TlAlHf2O7 (space group Cmcm), neutral Hf vacancy, Hf-rich | ML-r2SCAN | formation energy E_f: 15.25 eV
As1 In1 Rb1 (space group C2/m), V_As⁰ defect, As-rich | ML-r2SCAN+rVV10 | formation energy E_f: 2.27 eV